Please note that all values here are machine-learned estimates of the indicated method's results, not actual calculations or measurements. Some random noise has been added.

In the case of a single BiIn3V defect in Si, the total binding energy (energy released on assembling the neutral cluster from isolated neutral defects) from ML-predicted HSE is 6.7 eV.
For the (Au_Ge + C_Si) complex in zinc-blende SiGe (F4̄3m, no. 216, chemically ordered alloy), ML-predicted HSE gives the binding energy Eb for neutral defects (positive = bound) as about 0.00 eV.
The binding energy (positive if they attract) (between neutral defects) for the complex formed by an Au-on-Ge substitution and C in an interstitial position in zinc blende Si0.5Ge0.5 (F-43m, an ordered alloy), according to ML-predicted HSE, is 1.15 eV.
Evaluating the pairing energy for neutral defects (positive = bound) for the Co_{Ge}–Na_{i} center in zinc-blende Si0.5Ge0.5 (compositionally ordered alloy) with ML-predicted HSE gives about 1.30 eV.
The interstitial-to-cluster binding energy that ML-predicted HSE assigns to a single Pd interstitial added to a vacancy whose nearest neighbours include one Be in diamond-cubic germanium (remark: all defects neutral) is 3.13 eV.
Note on the vacancy-centred Mg2Se2V cluster in diamond-cubic Ge: total association energy (energy released when the vacancy and all dopants come together, all species neutral) with ML-predicted HSE is 6.7 eV.
The pair binding energy for neutral pair from neutral constituents (isolated defects minus complex) for a Cl–Mo defect pair (Cl_Si–Moᵢ) in diamond cubic Si, according to ML-predicted HSE, is 1.9 eV.
What does ML-predicted HSE give for the binding energy of the complex for neutral pair from neutral constituents (energy cost of separating the pair) of O at a substitutional site neighboring Hf at a substitutional site in Si (silicon)? 2.9 eV.
The entry for an extra W atom between lattice sites trapped by a monovacancy with four P substituted in its first shell in diamond-cubic Ge (Fd-3m) records the ML-predicted HSE incremental binding energy (separate cluster and interstitial minus the combined complex, all neutral) as 3.50 eV.
ML-predicted HSE predicts the E_bind for neutral defects (energy cost of separating the pair) for the complex formed by a substitutional Te atom and a substitutional N atom in Si to be 2.38 eV.
